ML-r2SCAN with hybrid band edges gives amorphous Al0.9Sc0.1O1.5 on monolayer WS2 (remark: a learned potential made the glass; this method failed a lab check) a ΔEc (barrier for electrons) of 1.93 eV.
ML-HSE06 + spin-orbit coupling gives a GaSb/GaAs1−xSbx (x = 0.75) heterostructure, coherently strained to (110)-oriented InAs (remark: this method failed a lab check) an electron barrier from GaSb into GaAs0.25Sb0.75 of -0.40 eV.
ML-DFT (r2SCAN) predicts that a neutral v_O center in NaAg3Ta4O12 [No. 161] (under oxygen-rich conditions) has a formation energy E_f of 4.81 eV.
ML-DFT (r2SCAN) predicts that Si0.87Ta0.07Sc0.06OxNy glass (N/(N+O) = 0.25) (remark: a learned potential made the glass) has a per-atom formation energy of -2.40 eV atom⁻¹.
ML-r2SCAN+rVV10 gives TaFeTe4 in bilayer form (remark: this method failed a lab check) a work of separation W_sep of 0.360 J/m^2.
ML-hybrid DFT (HSE06) predicts that RuPO4 [No. 63] has a predicted band gap of 2.17 eV.
ML-DFT (r2SCAN) predicts that a dilute Pd dopant in Zn [No. 225] has a solution energy relative to the elemental solute of -0.98 eV.
ML-DFT (r2SCAN) predicts that the La3PSe3(12-32) surface [No. 161] has an E_surf of 0.80 J/m^2.
ML-r2SCAN and r2SCAN+rVV10 predicts that InGe3P [No. 44] has an optical dielectric constant of 14.2.
ML-r2SCAN+rVV10 gives As27Ge15Se52Si6 glass (remark: a learned potential made the glass) a mass per unit volume of 4.21 g/cc.
ML-DFT (r2SCAN) gives a dilute Sc dopant in fcc Pt a solution energy relative to the elemental solute of -4.37 eV.
ML-DD-RSH-CAM gives a v_F center in Rb4CuF7 [No. 12] (remark: further charges may be stable) a (0/−) thermodynamic transition level above the valence band edge of 5.75 eV.
ML-r2SCAN+rVV10 with HSE06 band edges gives cubic Ca3PN(110) grown on rhombohedral RbLaO2(10-14) a hole barrier from Ca3PN into RbLaO2 of 3.09 eV.
ML-r2SCAN+rVV10 with HSE06 band edges gives a film of tetragonal NbP(103) on tetragonal Ba2SnO4(001) (remark: this method failed a lab check) an n-type Schottky barrier of 1.44 eV.
ML-DFT (r2SCAN) gives CaRu2O6 [No. 150] (remark: without LO-TO splitting) a maximum zone-center phonon frequency (no LO-TO splitting) of 727 1/cm.
ML-DFT (r2SCAN) predicts that PtPb4 on top of α-Ga2O3(0001) has an interfacial energy of 1.14 J/m^2.
ML-r2SCAN+rVV10 predicts that PbGe4Te4Se [No. 160] has a G of 26.6 GPa.
ML-DFT (r2SCAN) gives Sc2AlB6 [No. 55] a bulk modulus of 194 GPa.
ML-hybrid DFT (HSE06) predicts that F on O's site in Ca2Sb2O7 [Imma] (remark: further charges may be stable) has a (0/−) thermodynamic transition level above the valence band edge of 3.56 eV.
ML-DFT (r2SCAN) gives CrNi9In2 [Cmm2] a G of 75 GPa.
ML-r2SCAN+rVV10 predicts that H17C13NO2 [Cm] has a mh of 8.9 mₑ.
ML-r2SCAN+U gives TlBe2MoF8 [R-3] an E_form of -3.03 eV atom⁻¹.
ML-r2SCAN+rVV10 gives Zr0.39Ta0.31Nb0.3O2.305 glass (remark: a learned potential made the glass) an energy of formation ΔEf of -3.19 eV atom⁻¹.
ML-r2SCAN+rVV10 gives Ba6Sn2OS [No. 225] a predicted band gap of 0.00 eV.
ML-r2SCAN+rVV10 predicts that the La2AcWO6Br3(1-10) surface [No. 11] has an E_vac − E_VBM of 6.64 eV.
ML-DFT (r2SCAN) gives La2Ru4F3Te [P-4m2] a plasma frequency of 2.87 eV.
ML-DFT-PBEsol predicts that BeGa2GeN4 [No. 156] (remark: without LO-TO splitting) has a maximum zone-center phonon frequency (no LO-TO splitting) of 811 1/cm.
ML-DFT (r2SCAN) predicts that K2NbGe6O15 [No. 2] has a conduction-band effective mass of 0.65 mₑ.
ML-RPBE gives the Sc7W9N16(10-14) surface [No. 166] a DFT-RPBE adsorption energy E_ads of N of -1.12 eV.
ML-r2SCAN+rVV10 with HSE06 band edges predicts that Rh(001) in contact with SnO2(101) (rutile structure) has an n-type Schottky barrier of 0.27 eV.
ML-DFT (r2SCAN) gives the Ti3NaO(211) surface [No. 221] an E_surf of 1.43 J/m^2.
ML-r2SCAN+U gives Zn2Ge3O8 [No. 186] (remark: without LO-TO splitting) a maximum zone-center phonon frequency (no LO-TO splitting) of 768 1/cm.